Pt(111) coating on Ti2N(101) by ML-r2SCAN+rVV10 (remark: this method failed a lab check) -> work of separation 4.5 J/m2
NaMgScSe3 (space group R3m, no. 160) by ML-HSE06 -> estimated VBM–CBM gap 2.4 eV
BaAuSn (11-22) (space group P-6m2, no. 187) by ML-r2SCAN -> CO adsorption energy (r2SCAN) -0.8 eV
Ni3SiP12 (space group R-3, no. 148), P and Si on each other's sites, charge: 0 by ML-r2SCAN+rVV10 -> swap energy ΔE_swap for two nearby atoms 1.0 eV
YRu5P3 (space group Cmcm, no. 63) by ML-r2SCAN -> heat of formation -0.8 eV/atom
cubic Zn-Cl boracite (Zn3B7O13Cl) by ML-r2SCAN -> mh* 7 m_e
Cs4Na2BiSb (space group P-6m2, no. 187) by ML-r2SCAN+rVV10 -> mh* 2.4 m_e
melt-quenched amorphous hafnium aluminum oxynitride (Hf0.57Al0.43O1.233N0.368) by ML-r2SCAN+rVV10 (remark: a learned potential made the glass) -> formation energy E_f -3.0 eV/atom
Mg8SiSn3S16 (20-21) (space group P-62m, no. 189) by ML-r2SCAN -> specific surface energy 0.5 J/m2
Ho2Se2NO6F5 (space group P2_1/m, no. 11) by ML-HSE06 (remark: without LO-TO splitting) -> highest Γ-point phonon frequency 1513 cm⁻¹
Sr2YPd3Ir2Pt (space group Amm2, no. 38) by ML-r2SCAN -> Drude plasma frequency 3.0 eV
Cu4Mn3AlO8 (space group P6_3/mmc, no. 194) by ML-r2SCAN+U -> estimated VBM–CBM gap 0.6 eV
AuGa2–CdTe(001) interface by ML-r2SCAN with HSE06 band edges (remark: this method failed a lab check) -> Ec − EF at the interface 0.3 eV
amorphous SiO2/HfO2 with an oxide layer of 75% Sc and 25% Ce by ML-r2SCAN (remark: a learned potential made the glass; this method failed a lab check; the HfO2 is largely crystalline) -> threshold voltage shift -0.30 V
Ba2ScInTe5 (space group Cmc21) by ML-r2SCAN+rVV10 -> mh* 0.7 m_e
Zr9Zn13Ag4Sn6 (space group P4_2/mcm, no. 132) by ML-r2SCAN -> estimated VBM–CBM gap 0.0 eV